Machine-learning estimates, not calculations

estimated HSE06 hybrid DFT predicts that Ti on W's site next to a vacancy of W in 2H-WS2 (space group P63/mmc) has an association energy (energy released on pairing) for Ti_W (q = -1) + V_W (q = 0) ⇌ (Ti_W–V_W) (q = -1) of 0.91 eV.

estimated HSE06 hybrid DFT gives the Co_i–Sn_Zr center in baddeleyite (ZrO2) (remark: shallow levels aren't counted) a (0/-1) CTL above the VBM of 4.01 eV.

ML-predicted HSE06 hybrid DFT gives K on Zr's site next to Mo on Zr's site in ZrSiO4 (space group I41/amd) an association energy (energy released on pairing) for K_Zr (q = -3) + Mo_Zr (q = 0) ⇌ (K_Zr–Mo_Zr) (q = -3) of 0.18 eV.

estimated HSE06 hybrid DFT predicts that Br on N's site next to interstitial Mn in h-BN (space group P63/mmc) (remark: shallow levels aren't counted) has a (+1/0) CTL above the VBM of 4.19 eV.